Rough figures, taken from calculations and perturbed at random

With approximate HSE06 hybrid DFT, we obtain for a boron–oxygen defect pair (B_{C}–O_{C}) in 3C-silicon carbide (F-43m) an association energy for (B_{C}-O_{C})• formed from B_{C}′ + O_{C}•• (> 0 is attractive) of 1.3 eV.
With approximate HSE06 hybrid DFT, we obtain for C on O's site next to Ca on Hf's site in monoclinic HfO2 (P21/c) an association energy for (C_{O}-Ca_{Hf})′′′ formed from C_{O}′ + Ca_{Hf}′′ (> 0 is attractive) of -0.51 eV.
With approximate HSE06 hybrid DFT, we obtain for a lithium–silicon defect pair (Li_{Ga}–Si_{Ga}) in wurtzite gallium nitride an association energy for neutral defects (> 0 is attractive) of 3.38 eV.
Calculations on Hf on Al's site next to La on Al's site in alpha-Al2O3 (R-3c) with approximate HSE06 hybrid DFT yield an association energy for (Hf_{Al}-La_{Al})•• formed from Hf_{Al}• + La_{Al}• (> 0 is attractive) of 0.17 eV.